Calculated results with some random noise added

compound; space group; system; method; result
baddeleyite (O₂Zr); -; Cl_O–Hᵢ pair; approximate HSE06 hybrid DFT; binding energy of the complex ((Cl_O–Hᵢ)⁺² from Cl_O⁺¹ + Hᵢ⁺¹, > 0 is attractive) 0.28 eV
HfZrO4; Pc; La on Hf's site next to W on Hf's site, an ordered alloy; approximate HSE06 hybrid DFT; binding energy of the complex ((La_Hf–W_Hf)⁺¹ from La_Hf⁻¹ + W_Hf⁺², > 0 is attractive) 0.34 eV
β-Ga2O3; C2/m; Li on Ga's site next to Si on Ga's site; approximate HSE06 hybrid DFT; binding energy of the complex ((Li_Ga–Si_Ga)⁻¹ from Li_Ga⁻² + Si_Ga⁺¹, > 0 is attractive) 1.01 eV
zinc-blende GaAs; F-43m; C on As's site next to Si on Ga's site; approximate HSE06 hybrid DFT; binding energy of the complex ((C_As–Si_Ga)⁰ from C_As⁻¹ + Si_Ga⁺¹, > 0 is attractive) 0.52 eV